A fitted model's guesses for real and hypothetical materials

| Formula | Space group | System | Method | Remark | Result |
|---|---|---|---|---|---|
| PdBi₂ contact to ML ZrS₃ | - | - | ML-r2SCAN+rVV10 | - | unrelaxed work of separation W_sep 0.36 J/m^2 |
| amorphous 53.3Bi₂O₃-36.1PbO-10.7Y₂O₃ (mol%) | - | - | ML-r2SCAN+rVV10 | a learned potential made the glass | elastic modulus (E) 37.2 GPa |
| orthorhombic Gd₃NbO₇(111) grown on mullite-type Bi₂Al₄O₉(100), coincidence cell 2 | - | - | ML-r2SCAN+rVV10 with HSE06 band edges | 4f levels left out | valence band offset of Gd₃NbO₇ with respect to Bi₂Al₄O₉ -0.08 eV |
| cubic Na₂S(111) grown on hexagonal CdS(0001)A | - | - | ML-r2SCAN+rVV10 with HSE06 band edges | - | valence band offset of Na₂S with respect to CdS -0.56 eV |
| a-Si₆S₇₄Te₂₀ | - | - | ML-r²SCAN | a learned potential made the glass | static dielectric constant 9.5 |
| Cu₃Pt₄Ga (100) surface | I4/mmm, #139 | - | ML-LDA | - | vacuum work function 5.36 eV |
| TiCoPt | Cmcm, #63 | - | ML-r²SCAN | - | E_form -0.61 eV per atom |
| amorphous Zr94Ir6 oxide | - | - | ML-r2SCAN with HSE06's shift | a learned potential made the glass; this method failed a lab check | predicted band gap energy by the Tauc method 4.51 eV |
| PrNiPbH₂ | P6₃/mmc, #194 | neutral H-site vacancy (VH), H-rich | ML-r²SCAN | - | energy of formation 0.74 eV |
| Rb₂Lu₂(SO₃)₃F₂ | Cm, #8 | diffusion of interstitial F, ion charge: -1, path: the easiest | ML-HSE06 on a learned potential's paths | - | diffusion energy barrier 0.28 eV |
| LaC2 on BeTe(110) | - | - | ML-r2SCAN with HSE06 band edges | this method failed a lab check | electron injection barrier 1.22 eV |
| Na₂₈Mg₂IrPb₇O₂₅ | P4/mnc, #128 | - | ML-r²SCAN | - | static εr 12.4 |
| Sc₅Si₃/Si(001) Schottky junction, with segregated Sb | - | - | ML-r2SCAN with HSE06 band edges | this method failed a lab check | electron injection barrier 0.20 eV |
| SrNiF4 | I4/mcm | - | ML-r²SCAN | - | shear elastic modulus 28.6 GPa |
| Sr5LaGe6C6 | C2/m | - | ML-GGA-PBEsol | - | shear elastic modulus 32.1 GPa |
| TmZrN₂ (10-14) surface | R-3m, #166 | - | ML-GGA-PBEsol | - | vacuum work function 1.92 eV |